Surrogate-model predictions

Within surrogate r2SCAN+rVV10, Ag2BaGeS4(001) (I-42m) covered by SmRh(110) (Pm-3m) (remark: this method failed a lab check: work of separation) is found to have a work of separation of 1.56 J m⁻². Within surrogate r2SCAN+rVV10, F-43m BeTe(111)B on P-3m1 AgScSe2(0001) is found to have a work of separation of 1.08 J m⁻². Within surrogate r2SCAN+rVV10, Al(001) on CaZrO3(001) (orthorhombic perovskite type) (remark: this method failed a lab check: a work of adhesion's change between two substrates) is found to have a work of separation of 1.37 J m⁻². Within surrogate r2SCAN+rVV10, ZnRh2O4(110) (Fd-3m) covered by Nb3Se4(10-10) (P6_3/m) (remark: this method failed a lab check: work of separation) is found to have a work of separation of 2.2 J m⁻². Al(100) (Fm-3m) covered by CoPt(001) (P4/mmm) was studied in surrogate r2SCAN+rVV10, where its work of separation equals 5.02 J m⁻². Ti(0001) on Si-ended Mo5Si3(110) (W5Si3 structure) was studied in surrogate r2SCAN+rVV10 (remark: this method has passed no lab check, and failed one on pairs that react), where its work of separation equals 4.65 J m⁻². Within surrogate r2SCAN+rVV10, Ge(111) (Fd-3m) covered by Pt6Si5(001) (P2_1/m) (remark: this method failed a lab check: work of separation) is found to have a work of separation of 2.38 J m⁻². Ag(111) (Fm-3m) covered by PdGa(110) (P2_13) was studied in surrogate r2SCAN+rVV10, where its work of separation equals 2.13 J m⁻². Pn-3m Cu2O(110) on Pm-3m CsBr(110) was studied in surrogate r2SCAN+rVV10, where its work of separation equals 1.08 J m⁻². P-3m1 Ni2In3(01-11) on P21/c Ag2SiS3(001) was studied in surrogate r2SCAN+rVV10 (remark: this method failed a lab check: work of separation), where its work of separation equals 0.98 J m⁻². Within surrogate r2SCAN+rVV10, Fm-3m ZrN(100) on F-43m ZnS(110) (remark: this method failed a lab check: work of separation) is found to have a work of separation of 1.02 J m⁻². Dy2O2Te(103) (I4/mmm) covered by Au(111) (Fm-3m) was studied in surrogate r2SCAN+rVV10 (remark: this method failed a lab check: work of separation), where its work of separation equals 1 J m⁻². Within surrogate r2SCAN+rVV10, MgS(100) (Fm-3m) covered by NiSi(001) (Pnma) (remark: this method failed a lab check: work of separation) is found to have a work of separation of 0.69 J m⁻². I4/mmm TiH2(101) on Fm-3m Cu(100) was studied in surrogate r2SCAN+rVV10, where its work of separation equals 2.49 J m⁻². Within surrogate r2SCAN+rVV10, Fm-3m ZrC(100) on P213 RuSi(100) (remark: this method failed a lab check: work of separation) is found to have a work of separation of 3.39 J m⁻². AlAsO4(01-12) (P3_121) covered by PtAl(110) (P2_13) was studied in surrogate r2SCAN+rVV10 (remark: this method failed a lab check: work of separation), where its work of separation equals 1.93 J m⁻². Within surrogate r2SCAN+rVV10, La(111) on MgB-terminated MgB2(10−14) (aluminium diboride type) (remark: this method has passed no lab check, and failed one on pairs that react) is found to have a work of separation of 2.68 J m⁻². Ca(111) on Al-terminated LiAlO2(101) (γ-LiAlO2 type) was studied in surrogate r2SCAN+rVV10 (remark: this method failed a lab check: a work of adhesion's change between two substrates), where its work of separation equals 2.21 J m⁻². Within surrogate r2SCAN+rVV10, Cu15Si4(100) (I-43d) covered by TaNi3(010) (Pmmn) is found to have a work of separation of 4.29 J m⁻². Within surrogate r2SCAN+rVV10, P6/mmm SrPd5(0001) on Fm-3m Cu(110) is found to have a work of separation of 3.49 J m⁻². Pnma SrRuO3(010) on Pm-3m ScPt3(100) was studied in surrogate r2SCAN+rVV10, where its work of separation equals 4.06 J m⁻². Within surrogate r2SCAN+rVV10, Nb5Se4(100) (I4/m) covered by Al(111) (Fm-3m) is found to have a work of separation of 0.62 J m⁻². SnSb2Te4(0001) (R-3m) covered by NaRhO2(10-14) (R-3m) was studied in surrogate r2SCAN+rVV10, where its work of separation equals 0.65 J m⁻². Within surrogate r2SCAN+rVV10, Fm-3m Pd(100) on I4/m Nb21S8(110) is found to have a work of separation of 4.71 J m⁻².